Machine-learning estimates, not calculations

Formula  Symmetry  System  Functional  Remark  Result
beta-Ga2O3  C2/m  Na replacing a Ga atom next to Y in place of one Ga atom  ML-estimated HSE06  -  binding energy when E_F lies at mid-gap 0.08 eV
Hf0.5Zr0.5O2 in hafnia's polar orthorhombic form, with Hf and Zr in alternate (001) planes  -  first-neighbour pair formed by Ge on the Zr sublattice and substitutional Ge on the Zr site  ML-HSE06  shallow levels aren't counted  thermodynamic charge transition level (0/-2) from the valence band 4.16 eV
cubic diamond (C)  -  complex of the Si_C substitutional defect and the Pd-on-C substitution at nearest-neighbour separation  surrogate HSE06  -  reaction energy gain for Pd_C(+1) + Si_C(0) → Pd_C–Si_C(+1) -0.05 eV
4H-silicon carbide  -  copper interstitial paired with a vanadium interstitial  estimated HSE06  -  complex binding energy for neutral pair from neutral constituents (positive means attraction) 1.52 eV
cubic ZnS  -  complex of a Cl_S substitution and a Cr_i interstitial  ML-estimated HSE06  -  equilibrium binding energy at mid-gap -0.29 eV
wurtzite GaN  P63mc  Y on the Ga sublattice directly beside the Ca_Ga substitutional defect  ML-estimated HSE06  shallow levels aren't counted  ε(+1/0) referenced to the valence band edge 0.11 eV
HfO2  Pca21  Ca in place of one Hf atom paired with S at an O site  estimated HSE06  -  binding energy (positive if they attract) (Fermi level at the conduction band's bottom) 0 eV
zinc-blende SiGe  F-43m  Al on Ge's site next to B on Ge's site, an ordered alloy  ML-estimated HSE06  -  neutral binding energy -0.27 eV
α-Al2O3  -  Li_i-N_i pair  ML-estimated HSE06  shallow levels aren't counted  E_C − ε(+3/+2) 7.06 eV
Si  -  vacancy-assisted Ca on Si sites (with V_Si) in charge state -1, diamond-cubic  surrogate r2SCAN  -  kinetic barrier to long-range diffusion 2.44 eV
Ge  Fd-3m  interstitial Mn atom in charge state +2, diamond-cubic  ML-r2SCAN  -  migration barrier 0.51 eV
ZrO2  P21/c  vacancy-mediated Mn_Zr (V_Zr partner) with charge -1, monoclinic  surrogate r2SCAN  -  hopping barrier for long-range diffusion 2.79 eV